* amorphous Si-Zr-O-N (cation ratio Si:Zr = 84:16, N/(N+O) = 0.45): ML-r²SCAN+rVV10 (remark: a learned potential made the glass) Young's modulus 142 GPa
* amorphous Sn–Si–As (57 at.% Sn, 33 at.% Si and 10 at.% As): ML-r²SCAN+rVV10 (remark: a learned potential made the glass) Young's modulus 58 GPa
* amorphous Ge19Te51S30: ML-r²SCAN+rVV10 (remark: a learned potential made the glass) Young's modulus 18 GPa
* amorphous GeMgOx (Ge:Mg = 73:27): ML-r²SCAN+rVV10 (remark: a learned potential made the glass) Young's modulus 74 GPa
* amorphous SiBCN (atomic ratio Si:B:C:N = 29:30:33:8, ρ = 2.765 g/cm³): ML-r²SCAN+rVV10 (remark: a learned potential made the glass) Young's modulus 298 GPa
* amorphous Si-Y-Al-O-N (cation ratio Si:Y:Al = 69:24:7, N/(N+O) = 0.21): ML-r²SCAN+rVV10 (remark: a learned potential made the glass) Young's modulus 107 GPa
* amorphous Si53P29Zr18 oxide: ML-r²SCAN+rVV10 (remark: a learned potential made the glass) Young's modulus 64 GPa
* amorphous AlPMgCaOx (Al:P:Mg:Ca = 63:17:13:7): ML-r²SCAN+rVV10 (remark: a learned potential made the glass) Young's modulus 112 GPa
* amorphous AlSiLaOx (Al:Si:La = 64:28:8): ML-r²SCAN+rVV10 (remark: a learned potential made the glass) Young's modulus 111 GPa
* amorphous HfZrPbOx (Hf:Zr:Pb = 53:25:22): ML-r²SCAN+rVV10 (remark: a learned potential made the glass) Young's modulus 102 GPa
* amorphous TePbOx (Te:Pb = 55:45): ML-r²SCAN+rVV10 (remark: a learned potential made the glass) Young's modulus 31 GPa
* amorphous ZnSnTaOx (Zn:Sn:Ta = 51:38:11): ML-r²SCAN+rVV10 (remark: a learned potential made the glass) Young's modulus 111 GPa
* amorphous Zr56Mo34Ni10: ML-DFT-r2SCAN (remark: a learned potential made the glass; the modulus is about 15% above a fully relaxed glass's) Young's modulus 84 GPa
* amorphous Zr80Mg16La4 oxynitride with 53% N: ML-r²SCAN+rVV10 (remark: a learned potential made the glass) Young's modulus 141 GPa
* amorphous Ca66B23C11: ML-DFT-r2SCAN (remark: a learned potential made the glass; the modulus is about 15% above a fully relaxed glass's) Young's modulus 24 GPa
* amorphous As22Se58Te20: ML-r²SCAN+rVV10 (remark: a learned potential made the glass) Young's modulus 15 GPa
* amorphous Hf56La18Zr15Si11 oxide: ML-r²SCAN+rVV10 (remark: a learned potential made the glass) Young's modulus 121 GPa
* amorphous YNbMgOx (Y:Nb:Mg = 48:46:6): ML-r²SCAN+rVV10 (remark: a learned potential made the glass) Young's modulus 100 GPa
* amorphous TiBaSiHfOx (Ti:Ba:Si:Hf = 38:31:18:13): ML-r²SCAN+rVV10 (remark: a learned potential made the glass) Young's modulus 71 GPa
* amorphous tin gallium aluminum oxide (Ga/(Sn+Ga+Al) = 0.11, Al/(Sn+Ga+Al) = 0.09): ML-r²SCAN+rVV10 (remark: a learned potential made the glass) Young's modulus 133 GPa
* amorphous Ge52Y29Zr19 oxide: ML-r²SCAN+rVV10 (remark: a learned potential made the glass) Young's modulus 95 GPa
* amorphous Sn–Te–Se (11 at.% Sn, 43 at.% Te and 46 at.% Se): ML-r²SCAN+rVV10 (remark: a learned potential made the glass) Young's modulus 17 GPa
* amorphous Co–Zr–Al–Si (70 at.% Co, 7 at.% Zr, 6 at.% Al and 17 at.% Si): ML-DFT-r2SCAN (remark: a learned potential made the glass; the modulus is about 15% above a fully relaxed glass's) Young's modulus 162 GPa
* amorphous Zn59Ti24Mg17 oxide: ML-r²SCAN+rVV10 (remark: a learned potential made the glass) Young's modulus 102 GPa